Estimated by a model fitted to DFT

According to estimated HSE06, La on Zr's site next to Li on Zr's site in m-ZrO2 (remark: shallow levels aren't counted) has a thermodynamic -1/-2 level above the valence band of 1.39 eV.

According to surrogate HSE06, Ge on the Ga sublattice immediately neighbouring Cd at a site normally held by Ga in β-Ga2O3 has an energy lowering upon pairing, Cd_Ga(+1) + Ge_Ga(+1) → Cd_Ga–Ge_Ga(+2) of -0.14 eV.

According to ML-estimated HSE06, a complex of one Ni atom in an interstitial position and Y substituting for C at nearest-neighbour separation in 4H-SiC has a binding energy (positive if they attract) (Fermi level at the valence band's top) of 0.09 eV.

At the ML-r2SCAN level, Te on C moving with a neighbouring V_C in the +2 charge state in C (diamond-cubic) shows a rate-limiting migration barrier of 11.3 eV.